| Formula | Space group | System | Method | Remark | Result |
|---|---|---|---|---|---|
| La2Mg4NiAu | Amm2 | - | ML-r²SCAN | - | elastic constant C13 33 GPa |
| Al2Pd5Ni | P-3m1 | - | ML-r²SCAN | - | ħω_p,min 3.1 eV |
| SrCa2SbP | P4mm | - | ML-r²SCAN+rVV10 | - | predicted Eg (with SOC) 1.7 eV |
| LaSnO3 | Pnma | - | ML-r²SCAN+U shifted to the HSE06 gap | - | ideal PCE at 0.5 μm absorber thickness (direct transitions only) 6 % |
| RbCuZrO2S | Cmcm | - | ML-r²SCAN shifted to the HSE06 gap | - | coefficient of direct absorption for 589 nm light 0 per μm |
| La2NiBi6 | P-4m2 | - | ML-r²SCAN | - | N(EF) 0.49 per eV per atom |
| ordered Sn0.5Ge0.5O2 | Cmmm | point defect F_O, at the chemical potential limit most favorable to the defect | ML-r²SCAN with HSE06 band edges | further charges may be stable | defect formation energy at the valence band maximum (q = +1) -2.4 eV |
| BaGa2Te4 | I422 | - | ML-r²SCAN+rVV10 shifted to the HSE06 gap | - | threshold energy for direct absorption of 1 per micrometer 2.4 eV |